Estimates from a network trained on simulations for real and hypothetical materials (not calculations):

When Al6Pt5In (No. 1) is calculated with ML-DFT-r2SCAN, the plasma energy ħω_p is 3.9 eV.

When RhPtZnGe (F-43m) is calculated with ML-DFT-r2SCAN, the plasma energy ħω_p is 6.2 eV.

We ran ML-DFT-r2SCAN on Ba3CuSn2 (No. 65) and found that its plasma energy ħω_p is 2.9 eV.

We ran ML-DFT-r2SCAN on VB (vanadium monoboride) (No. 63) and found that its plasma energy ħω_p is 4.1 eV.